Estimates for ideal, clean interfaces

estimated r2SCAN+rVV10 predicts that R-3m PtCoO2(01-12) on P4/nmm PrOBr(001) (remark: this method failed a lab check: work of separation) has an ideal work of separation of 0.4 J m-2.
estimated r2SCAN+rVV10 gives a Ca(111) coating on Ti-terminated Ti2AlN(0001) (remark: this method has passed no lab check, and failed one on pairs that react) an ideal work of separation of 2.4 J m-2.
estimated r2SCAN+rVV10 gives hexagonal Pt2B(0001)/hexagonal Sc5Si3(0001) an ideal work of separation of 3.9 J m-2.
estimated r2SCAN+rVV10 predicts that a Cu3Au(111) coating on ZnGa2O4(001) (remark: this method failed a lab check: a work of adhesion's change between two substrates) has an ideal work of separation of 1.2 J m-2.
estimated r2SCAN+rVV10 predicts that monoclinic Ir4Si5(100)/fcc Co(111) has an ideal work of separation of 3.2 J m-2.
estimated r2SCAN+rVV10 predicts that hexagonal La(0001)/orthorhombic Ca2Ge(001) (remark: this method failed a lab check: work of separation) has an ideal work of separation of 1.3 J m-2.
estimated r2SCAN+rVV10 gives hexagonal TaSi2(0001)/C40 NbGe2(0001) an ideal work of separation of 4.8 J m-2.
estimated r2SCAN+rVV10 predicts that fcc Pd(111)/fluorite ThO2(111) (remark: this method failed a lab check: work of separation) has an ideal work of separation of 1.3 J m-2.
estimated r2SCAN+rVV10 predicts that hexagonal La10Si8O3(10-10)/cubic LaRu2(111) has an ideal work of separation of 2.3 J m-2.
estimated r2SCAN+rVV10 predicts that R-3m Ba3V2O8(01-12) on F-43m SiGe(110) has an ideal work of separation of 0.9 J m-2.
estimated r2SCAN+rVV10 gives hexagonal NbN(10-10)/monoclinic HgCdO2(11-1) (remark: this method failed a lab check: work of separation) an ideal work of separation of 1 J m-2.
estimated r2SCAN+rVV10 predicts that wurtzite CuI(10-10)/tetragonal BaS3(001) has an ideal work of separation of 0.3 J m-2.
estimated r2SCAN+rVV10 gives Fm-3m Al(100) on Fd-3m CoCr2O4(100) (remark: this method failed a lab check: work of separation) an ideal work of separation of 2.6 J m-2.
estimated r2SCAN+rVV10 predicts that orthorhombic NiSi(001)/orthorhombic Pt2Ge3(201) has an ideal work of separation of 2.4 J m-2.
estimated r2SCAN+rVV10 gives MAX-phase Ti2GaN(0001)/fcc Al(100) an ideal work of separation of 4.1 J m-2.
estimated r2SCAN+rVV10 predicts that cubic NaBr(110)/orthorhombic Pb3O4(100) has an ideal work of separation of 0.4 J m-2.
estimated r2SCAN+rVV10 gives P6322 Ni3N(10-11) on P63/mmc Ru(10-11) an ideal work of separation of 4.5 J m-2.
estimated r2SCAN+rVV10 gives rhombohedral RbLaO2(0001)/monoclinic ZrO2(110) an ideal work of separation of 0.2 J m-2.
estimated r2SCAN+rVV10 gives orthorhombic Ag3Sn(100)/2H-AgAlO2(11-20) (remark: this method failed a lab check: work of separation) an ideal work of separation of 1 J m-2.
estimated r2SCAN+rVV10 predicts that Pnma Nb2C(201) on Pnnm NiSb2(010) has an ideal work of separation of 2.5 J m-2.
estimated r2SCAN+rVV10 gives P2/c Lu2WO6(001) on Ia-3 In2O3(110) an ideal work of separation of 2.6 J m-2.
estimated r2SCAN+rVV10 gives hexagonal Hf(0001)/rhombohedral KNdS2(10-14) (remark: this method failed a lab check: work of separation) an ideal work of separation of 1.4 J m-2.
estimated r2SCAN+rVV10 gives AuCu3-type TmIn3(110)/cubic LuNiSb(100) (remark: this method failed a lab check: work of separation) an ideal work of separation of 2 J m-2.
estimated r2SCAN+rVV10 gives orthorhombic AlO2H(100)/tetragonal InGaSb2(001) [zincblende (100)] an ideal work of separation of 0.4 J m-2.